Estimates from a network trained on simulations for possibly hypothetical materials (not first-principles results)

At the ML-r2SCAN meta-GGA level, a pair of Er_Li and Li_Er antisite defects in ErLiTe2 (space group P-421m) (charge: 0) shows an antisite pair formation energy (nearby sites) of 0.94 eV. At the ML-r2SCAN meta-GGA level, Au and Nb on each other's sites in Nb3Au (space group Pm-3n) (charge: 0) shows an antisite pair formation energy (nearby sites) of 0.29 eV. At the ML-r2SCAN+rVV10 level, amorphous Ge93Mg7 oxide (remark: a learned potential made the glass) shows a density of 3.70 g/cc. According to ML-r2SCAN meta-GGA, CuAlTi4Zr2N2 (space group Pmm2) has an estimated bandgap of 0.00 eV. According to ML-r2SCAN meta-GGA, a pair of Cd_Si and Si_Cd antisite defects in CdSiAsN (space group I212121) (charge: 0) has an antisite pair formation energy (nearby sites) of 2.83 eV. At the ML-r2SCAN with HSE06 band edges level, a film of RhSb on Ge (111) (remark: this method failed a lab check) shows an Ec − EF at the interface of 0.66 eV. According to ML-r2SCAN+rVV10 with HSE06 band edges, the ML MoSSe (Se side down)/TiTe2 interface (remark: this method failed a lab check) has an Ec − EF at the interface of 1.32 eV. According to ML-r2SCAN meta-GGA, Ga2GeO5 (space group Imm2) has a bulk modulus of 147 GPa. At the ML-r2SCAN meta-GGA level, Nb3Al2V3In2Co2Rh12 (space group I4/m) shows a G-modulus of 88 GPa. According to ML-r2SCAN+rVV10, Nb (110) in contact with Ni2B (101) (remark: this method failed a lab check) has a reversible work per unit area to separate the interface into two free surfaces of 4.87 J m-2. At the ML-r2SCAN+rVV10 level, Ac2YRb3Te6 (space group C2/m) shows a hole effective mass mp* of 0.78 m_e. At the ML-r2SCAN with HSE06 band edges level, the point defect Pt_{O} in SnAl4O7 (space group Pmn21) (remark: further charges may be stable) shows a (1+/0) donor level above the valence band of 1.32 eV. According to ML-r2SCAN meta-GGA, WCd5Se5 (space group C2/m) has an E_f of -0.41 eV/atom. At the ML-r2SCAN+rVV10 with HSE06 band edges level, a film of fcc Al (111) on cubic ScPtSb (110) (remark: this method failed a lab check) shows an Ec − EF at the interface of 0.76 eV. At the ML-r2SCAN+rVV10 level, non-crystalline Al2O3–ZrO2–B2O3 (38.8 mol% Al2O3, 45 mol% ZrO2, 16.3 mol% B2O3) (remark: a learned potential made the glass) shows a density of 3.78 g/cc. According to ML-HSE06 hybrid DFT, MgCs7Te5F23 (space group P-1) has an estimated bandgap of 2.43 eV. At the ML-r2SCAN meta-GGA level, In8NiLa2 (space group P4/mmm) shows a plasma energy of 4.48 eV. At the ML-r2SCANh level, Al2GaZnKP4 (space group P3m1) (remark: without LO-TO splitting) shows a highest optical phonon frequency at Γ of 453 cm-1. At the ML-HSE06 + SOC level, the AlAs/Hg0.5625Zn0.4375S0.9375Te0.0625 heterojunction, strained to Ge (110) (remark: this method failed a lab check) shows a conduction band step from AlAs to Hg0.5625Zn0.4375S0.9375Te0.0625 of -1.07 eV. According to ML-r2SCAN meta-GGA, Be2AgKSb2Se6 (space group I222) has a G-modulus of 15.2 GPa. According to ML-r2SCAN with HSE06 band edges, the point defect v_{Yb} in YbYO3 (space group Pnma) (at the defect's most favorable μ limit) (remark: further charges may be stable) has a formation energy for EF in the middle of the band gap of 1.41 eV. According to ML-r2SCAN+rVV10, tripotassium arsenide (space group Fm-3m) has an estimated bandgap of 1.03 eV. At the ML-r2SCAN meta-GGA level, AgCaPS4 (space group Cmcm) (remark: without LO-TO splitting) shows a highest optical phonon frequency at Γ of 567 cm-1. According to ML-r2SCAN+rVV10 with HSE06 band edges, Pt (001) in contact with HfGeO4 (112) has an Ec − EF at the interface of 3.30 eV. At the ML-r2SCAN with HSE06 band edges level, the point defect S_{B} in InBaBS4 (space group C2/m) (at the defect's most favorable μ limit) (remark: further charges may be stable) shows a formation energy for EF in the middle of the band gap of 1.31 eV. According to ML-HSE06 + SOC, the Ga0.25In0.75As/Al0.5625In0.4375As heterojunction, strained to InP (001) (remark: this method failed a lab check) has a conduction band step from In0.75Ga0.25As to In0.4375Al0.5625As of 0.73 eV. According to ML-HSE06 hybrid DFT, KVH2As2O6 (space group Cmc21) has an electronic dielectric constant of 3.12. According to ML-r2SCAN meta-GGA, Bi3Tc on amorphous Al2O3 (remark: a learned potential made the glass; this method failed a lab check) has a Φm,eff of 4.28 eV. At the ML-r2SCAN meta-GGA level, Sr8Cu4Si16Ag3Pt9 (space group Pmma) shows an E_f of -0.71 eV/atom. At the ML-r2SCAN meta-GGA level, WTeS (space group F-43m) shows an E_f of -0.34 eV/atom. According to ML-r2SCAN meta-GGA, Bi3Y2La2Te (space group Cmc21) has a resistivity ρ at 300 K of 49 μΩ-cm. At the ML-r2SCAN meta-GGA level, AuZr2Hf (space group P4mm) shows an E_f of -0.32 eV/atom.